Machine-learning estimates, not calculations

film of Ga(001) on Ti(10-11) by ML-r2SCAN+rVV10 → ideal work of separation 3.5 J/m^2
film of La10Si8O3(10-10) on ThP(100) by ML-r2SCAN+rVV10 → ideal work of separation 1.4 J/m^2
film of LaCrO3(001) on ZnSiAs2(110) by ML-r2SCAN+rVV10 → ideal work of separation 1.7 J/m^2
Fd-3m PrPt2(100) on P4/mmm TiAl(101) by ML-r2SCAN+rVV10 → ideal work of separation 3.3 J/m^2
P-3m1 Sc2C(0001) on R-3m NaYS2(10-14) by ML-r2SCAN+rVV10 (remark: this method failed a lab check: work of separation) → ideal work of separation 1.1 J/m^2
film of ZrSi(111) on MgAl2Se4(0001) by ML-r2SCAN+rVV10 (remark: this method failed a lab check: work of separation) → ideal work of separation 0.4 J/m^2
I4/mmm TiAl3(001) on R-3m LiRhO2(10-14) by ML-r2SCAN+rVV10 (remark: this method failed a lab check: work of separation) → ideal work of separation 3.2 J/m^2
Pmmn Cu3Ge(100) on Pm-3m AuZn(111) by ML-r2SCAN+rVV10 → ideal work of separation 2.1 J/m^2
film of ZrB2(0001) on Fe(110) by ML-r2SCAN+rVV10 → ideal work of separation 5.1 J/m^2
TaC(001) with a Pb(111) overlayer by ML-r2SCAN+rVV10 (remark: this method has passed no lab check, and failed one on pairs that react) → ideal work of separation 1 J/m^2
Si-terminated W5Si3(110) with a Sr(001) overlayer by ML-r2SCAN+rVV10 (remark: this method has passed no lab check, and failed one on pairs that react) → ideal work of separation 1.7 J/m^2
film of PtCoO2(01-12) on RuB2(001) by ML-r2SCAN+rVV10 → ideal work of separation 2.4 J/m^2
Pm-3m Cu3Au(100) on R-3m Y2C(0001) by ML-r2SCAN+rVV10 → ideal work of separation 3 J/m^2
film of CoB(001) on ScB12(100) by ML-r2SCAN+rVV10 → ideal work of separation 4.2 J/m^2
film of MoP(0001) on Pm(0001) by ML-r2SCAN+rVV10 → ideal work of separation 3.7 J/m^2
film of LuS(100) on Ti5Si3(0001) by ML-r2SCAN+rVV10 → ideal work of separation 2 J/m^2
P63/mmc VP(10-10) on I41/amd YPO4(110) by ML-r2SCAN+rVV10 (remark: this method failed a lab check: work of separation) → ideal work of separation 0.3 J/m^2
film of YBO3(100) on PdS(110) by ML-r2SCAN+rVV10 → ideal work of separation 0.7 J/m^2
film of Ni3Sn4(001) on Fe4N(110) by ML-r2SCAN+rVV10 → ideal work of separation 3 J/m^2
Mo-terminated Mo2B(001) with a Pd(001) overlayer by ML-r2SCAN+rVV10 (remark: this method has passed no lab check, and failed one on pairs that react) → ideal work of separation 5.3 J/m^2
Pm-3m NdZn(110) on I41/amd TiO2(101) by ML-r2SCAN+rVV10 (remark: this method failed a lab check: work of separation) → ideal work of separation 1.9 J/m^2
film of Y3Ge5(001) on GaAs(100) by ML-r2SCAN+rVV10 (remark: this method failed a lab check: work of separation) → ideal work of separation 2 J/m^2
film of VRh3(110) on Mo(110) by ML-r2SCAN+rVV10 → ideal work of separation 5 J/m^2
film of IrO2(110) on WSi2(001) by ML-r2SCAN+rVV10 → ideal work of separation 4.2 J/m^2